Estimated by a model fitted to DFT

cubic VN(100) covered by cubic Ra(110) by ML-predicted r2SCAN+rVV10 -> interface separation energy 1.08 J m⁻²
cubic Cs$_2$SnCl$_6$(100) covered by cubic La$_2$Sn$_2$O$_7$(100) by ML-predicted r2SCAN+rVV10 -> interface separation energy 0.5 J m⁻²
tetragonal Y$_2$BiO$_2$(101) covered by cubic LuRh$_2$(100) by ML-predicted r2SCAN+rVV10 -> interface separation energy 2.44 J m⁻²
P63/mmc Co(10-10) on Imma BaAg2(011) by ML-predicted r2SCAN+rVV10 -> interface separation energy 1.99 J m⁻²
P63/mmc Dy(0001) on I4/mcm Zr2Si(211) by ML-predicted r2SCAN+rVV10 -> interface separation energy 2.67 J m⁻²
P4/mmm NbRu(110) on Pm-3m SmRh(100) by ML-predicted r2SCAN+rVV10 -> interface separation energy 4.51 J m⁻²
tetragonal Zr$_5$Te$_4$(110) covered by cubic YAg(110) by ML-predicted r2SCAN+rVV10 -> interface separation energy 1.46 J m⁻²
tetragonal HfO$_2$(101) covered by 6H SiC(0001)A by ML-predicted r2SCAN+rVV10 -> interface separation energy 2.34 J m⁻²
cubic K(110) covered by cubic CoSi$_2$(110) by ML-predicted r2SCAN+rVV10 -> interface separation energy 1.34 J m⁻²
cubic TmAu(100) covered by cubic V$_3$Ge(100) by ML-predicted r2SCAN+rVV10 -> interface separation energy 3.1 J m⁻²
hexagonal CaIn$_2$P$_2$(10-10) covered by monoclinic ZrTe$_3$(001) by ML-predicted r2SCAN+rVV10 (remark: this method failed a lab check: work of separation) -> interface separation energy 0.52 J m⁻²
hexagonal WC(11-20) covered by cubic BaMoO$_3$(111) by ML-predicted r2SCAN+rVV10 -> interface separation energy 3.97 J m⁻²